Machine-learning estimates, not calculations

* P4/mbm Hf3Ge2(100) on Fm-3m NiSi2(110): ML-estimated r²SCAN+rVV10 work of separation 2.9 J/m²
* F-43m BN(110) on R-3m KDyS2(0001): ML-estimated r²SCAN+rVV10 work of separation 0.33 J/m²
* tetragonal BaNb4O6(100) on a monoclinic Pt3Si(10-1) substrate: ML-estimated r²SCAN+rVV10 work of separation 3.13 J/m²
* α-Al(110) on a face-centered cubic Ag(111) substrate: ML-estimated r²SCAN+rVV10 work of separation 1.81 J/m²